Output of a DFT surrogate for real and hypothetical materials (not first-principles results):

Compound; Functional; Result
Pnma K2SO4(100) on a C2/c BiO2(100) substrate; ML-r2SCAN+rVV10 with HSE06 band edges; CBO (K2SO4 − BiO2) 4.56 eV
Pnma YScO3(110) on P-3m1 HfS2(0001); ML-r2SCAN+rVV10 with HSE06 band edges; CBO (YScO3 − HfS2) 4.81 eV
Pnma PbCl2(001) on a Fm-3m Tl2PtCl6(111) substrate; ML-r2SCAN+rVV10 with HSE06 band edges; CBO (PbCl2 − Tl2PtCl6) 1.78 eV
F-43m BP(111)B on a P6_3mc CdS(10-10) substrate; ML-r2SCAN+rVV10 with HSE06 band edges; CBO (BP − CdS) 0.84 eV
P-4m2 HgCdTe2(100) [zincblende (110)] on an I4_1/a SrAu2O4(110) substrate; ML-r2SCAN+rVV10 with HSE06 band edges; CBO (HgCdTe2 − SrAu2O4) -1.27 eV
Pnma Li3PO4(101) on a Fm-3m SrO(100) substrate; ML-r2SCAN+rVV10 with HSE06 band edges; CBO (Li3PO4 − SrO) 1.13 eV
P2/c InNbO4(110) on P-4m2 AlInP2(001) [zincblende (100)]; ML-r2SCAN+rVV10 with HSE06 band edges; CBO (InNbO4 − AlInP2) -0.19 eV
Pnnm RuSb2(010) on a R-3m LiCoO2(0001) substrate; ML-r2SCAN+rVV10 with HSE06 band edges; CBO (RuSb2 − LiCoO2) -2.59 eV
P-3m1 MgBr2(0001) on a P-3m1 BaMg2P2(0001) substrate; ML-r2SCAN+rVV10 with HSE06 band edges; CBO (MgBr2 − BaMg2P2) -0.28 eV
F-43m AlP(110) on P4/nmm Ba2OTe(001); ML-r2SCAN+rVV10 with HSE06 band edges; CBO (AlP − Ba2OTe) -0.65 eV
P-3m1 CaMg2Sb2(10-11) on a Pnma Cd2SiAs4(100) substrate; ML-r2SCAN+rVV10 with HSE06 band edges; CBO (CaMg2Sb2 − Cd2SiAs4) 0.35 eV
P4/nmm CaHCl(001) on a F-43m GaAs(111)A substrate, fit 2; ML-r2SCAN+rVV10 with HSE06 band edges; CBO (CaHCl − GaAs) 1.01 eV
Fm-3m LiBr(110) on an I-42d CuBS2(101) substrate, fit 2; ML-r2SCAN+rVV10 with HSE06 band edges; CBO (LiBr − CuBS2) 1.24 eV
Fddd Sc2Te3(001) on an I-42d CuGaS2(101) substrate; ML-r2SCAN+rVV10 with HSE06 band edges; CBO (Sc2Te3 − CuGaS2) -0.95 eV
P2_12_12_1 BaSiO3(001) on a Fd-3m Si(110) substrate; ML-r2SCAN+rVV10 with HSE06 band edges; CBO (BaSiO3 − Si) 1.28 eV
P6_3/mmc InGaO3(0001) on a P-3m1 CaMg2Sb2(10-11) substrate; ML-r2SCAN+rVV10 with HSE06 band edges; CBO (InGaO3 − CaMg2Sb2) -1.74 eV